Formula & Space group & System & Method & Remark & Result \\
\hline
MgZn$_2$F$_6$ & P$\bar{3}$1m & - & ML-r2SCAN meta-GGA & - & hole effective mass m$_h$* 5.3 m_e \\
Y$_4$SnS$_4$ & C2/m & - & ML-HSE06 hybrid DFT & - & estimated energy band gap 0.00 eV \\
C22H36InN6O12 & P-1 & - & ML-r²SCAN+rVV10 & - & estimated energy band gap 3.14 eV \\
a-Hf$_{0.8}$Ba$_{0.2}$O$_{1.31}$N$_{0.33}$/4H-SiC & - & - & ML-r²SCAN with hybrid band edges & a learned potential made the glass; this method failed a lab check & conduction band discontinuity (insulator relative to the semiconductor) 0.46 eV \\
HgCdTeSe & R3m & - & ML-r²SCAN+rVV10 & without LO-TO splitting & maximum zone-center phonon frequency (no LO-TO splitting) 166 cm-1 \\
ordered CdTe$_{0.8}$Se$_{0.2}$ & P3m1 & - & ML-r²SCAN and r²SCAN+rVV10 & - & electronic part of the relative permittivity (ε$_{el}$) 7.17 \\
SnS (tin(II) sulfide) & Pnnm & (101) slab & ML-r2SCAN meta-GGA & - & ionization potential (IP) 4.86 eV \\
ErGa$_3$/ZnTe (110) interface & - & - & ML-r2SCAN meta-GGA & - & energy per unit interface area 0.23 J m-2 \\
Ca9GaRe3S18O & P21/c & - & ML-PBEsol+U & - & electronic part of the relative permittivity (ε$_{el}$) 6.68 \\
TiMnPdCo & F$\bar{4}$3m & - & ML-HSE06 hybrid DFT & - & estimated energy band gap 0.00 eV \\
NiPdF$_6$ & R$\bar{3}$ & tellurium-on-fluorine substitution ($\mathrm{Te_{F}}$) & ML-r²SCAN with HSE06 band edges & further charges may be stable & ε(+/0) − E$_v$ 1.97 eV \\
Zr$_3$Ti$_5$Zn$_2$N$_7$ & Cm & - & ML-DFT (PBEsol) & - & estimated energy band gap 0.00 eV \\
Ti2Zn3Cu2Pt & R-3m & - & ML-r²SCAN+rVV10 & - & estimated energy band gap 0.00 eV \\
Ca$_2$Bi & I4/mmm & (001) slab & ML-r2SCAN meta-GGA & - & ionization potential (IP) 2.54 eV \\
ZnBe2N2 & P-3m1 & neutral N vacancy, N-rich & ML-r2SCAN meta-GGA & - & defect formation energy 3.99 eV \\
Mg$_3$Ta$_3$Ga$_6$Pt$_4$ & Pmm2 & - & ML-r2SCAN meta-GGA & - & bulk modulus B$_0$ 144 GPa \\